These calculated values have been blurred a little, so none is exact

| formula | space group | case | theory | remark | result |
|---|---|---|---|---|---|
| Al2O3 | R-3c | interstitial Co diffusion, corundum, q = +1, unpaired electrons: 2 | approximate r²SCAN | - | 2D migration barrier in the (0 0 1) plane 2.93 eV |
| monoclinic ZrO2 | P21/c | Cl on O's site next to Mg on Zr's site | approximate HSE | the host may rearrange around Cl_O(+3) | binding energy of the complex ((Cl_O–Mg_Zr) (q = +3) formed from Cl_O (q = +3) + Mg_Zr (q = 0), isolated defects minus complex) 1.89 eV |
| SiC | P63mc | Si-vacancy-assisted migration of Si-site S, 4H, q = -2 | approximate r²SCAN | - | 2D migration barrier in the (0 0 1) plane 4.65 eV |
| baddeleyite-type HfO2 | - | N substitutional on O next to a H interstitial | approximate HSE | the host may rearrange around N_O–H_i(+5); N_O–H_i(+5) may not be converged | (5+/2+) CTL below the CBM 4.6 eV |